Estimates, from a fitted model

Columns: ML-estimated heat conductivity [W m⁻¹ K⁻¹]; ML-estimated Debye characteristic temperature [K]; ML-estimated melting temperature [K]
Nd₂GeO₅: 2.93 386 2099
Se₀.₈₅S₀.₁₅: 1.15 152 472
Cs₂AgEuCl₆: 0.71 155 883
K₃Ti₃SnO₉F (C2/m): 1.78 459 1426
K₆Ti₂Te₇: 0.84 136 975
Co₂S₅O₁₁: 2.96 314 708
Tb2CeS5: 1.24 297 1951
TaCdBi: 4.82 167 1196